Machine-learning estimates, not calculations

We ran estimated HSE on a defect pair of a zinc-for-gallium substitution and an indium-for-gallium substitution in monoclinic Ga2O3 and found that its binding energy Eb (positive = bound) for In_Ga[0] + Zn_Ga[0] ⇌ (In_Ga–Zn_Ga)[0] is 0.03 eV. We ran estimated HSE on C on F's site next to Li on Ca's site in CaF2 (space group Fm-3m) and found that its binding energy Eb (positive = bound) for C_F[5+] + Li_Ca[−] ⇌ (C_F–Li_Ca)[4+] is 3.78 eV. We ran ML-HSE on a defect pair of a vacant molybdenum site and a niobium-for-molybdenum substitution in 2H-MoS2 (space group P6_3/mmc) and found that its binding energy Eb (positive = bound) for Nb_Mo[−] + Va_Mo[−] ⇌ (Nb_Mo–Va_Mo)[2−] is -0.25 eV. We ran ML-estimated HSE on a defect pair of interstitial oxygen and a manganese-for-aluminum substitution in corundum (Al2O3) and found that its binding energy Eb (positive = bound) for Fermi energy at mid-gap is 0.8 eV. When a defect pair of an interstitial hydrogen atom and a tantalum-for-zinc substitution in wurtzite ZnO (space group P6_3mc) is calculated with ML-estimated HSE (remark: shallow levels aren't counted), the ε(3+/2+) − Ev is 1.69 eV. We ran ML-estimated HSE on B on Si's site next to vanadium (V, which isn't a vacancy) on C's site in 4H-SiC (space group P63mc) and found that its binding energy Eb (positive = bound) for B_Si[0] + vanadium_C[2+] ⇌ (B_Si–vanadium_C)[2+] is 2.19 eV. We ran ML-HSE on a defect pair of an interstitial fluorine atom and a selenium-for-oxygen substitution in baddeleyite-type HfO2 (remark: shallow levels aren't counted) and found that its ε(6+/5+) − Ev is 0.15 eV. We ran ML-HSE on Ru_i migration in zinc blende GaP (singly positive) and found that its migration barrier is 0.87 eV.